Approximate values: calculated results with some random noise added.

Q: What is the approximate dielectric-dependent hybrid + spin-orbit coupling conduction-band offset (Ba$_{0.5}$Sr$_{0.5}$Zr$_{0.5}$Ge$_{0.5}$O$_{3}$ minus La$_{0.5}$Y$_{0.5}$ScO$_{3}$) for the Y$_{0.5}$La$_{0.5}$ScO$_{3}$/Ba$_{0.5}$Sr$_{0.5}$Zr$_{0.5}$Ge$_{0.5}$O$_{3}$ heterojunction on La$_{0.5}$Y$_{0.5}$ScO$_{3}$(001) (remark: this method failed a lab check: barrier for electrons)? A: -0.23 eV.
Method: approximate r2SCAN+rVV10 with HSE06 band edges; property: n-SBH; structure: Rh(111) on Al2O3(100) (β-gallia structure); value: 3.32 eV.
We consider F on S's site next to P on S's site in 2H-MoS2 (P63/mmc), for which the approximate r2SCAN meta-GGA lowest energy found at a separation of 4.77 Å relative to the nearest-neighbor pair (charge state 0) is about 0.50 eV.
Approximate r2SCAN with HSE06 band edges | a Pt$_{3}$Tl gate on Al$_{2}$O$_{3}$ (remark: a learned potential made the glass; doubtful) | p-SBH | about 3.32 eV
This section concerns a Mg–Mg defect pair (Mg$_{\mathrm{Si}}$–Mg$_{\mathrm{Si}}$) in α-quartz SiO$_{2}$ (P3$_{2}$21) (remark: Mg_Si–Mg_Si can rearrange into a lower defect), whose (2-/1-) defect level above the top of the valence band in approximate PBE0 is about 4.89 eV.
